ScPd2SnGa2 in Imm2 | ML-r²SCAN | Fermi velocity v_F (rms) 6.09 ×10⁵ m/s
CaLa3Ag4 in P4/mmm | ML-r²SCAN | hyperbolic spectral bandwidth Δ(ħω) 0.000 eV
Mg6Cd18In12CN3 in Cm | ML-r²SCAN | DOS(E_F) 0.244 per eV per atom
La5USe4 in P-62m | ML-r²SCAN+rVV10 | reflectance at 450 nm 27.5 %
Zr12Ga12Co4Sb2Te6As17 in C2 | ML-r²SCAN | imaginary part of the dielectric function at 633 nm 17.2
Sc6Ga2Cr in Immm | ML-r²SCAN | degree of spin polarization of the current -1 %
Cs3AsSe4 in Pnma | ML-r²SCAN+rVV10 | predicted hydrostatic deformation potential of the lowest direct gap (dE/d ln V) -0.23 eV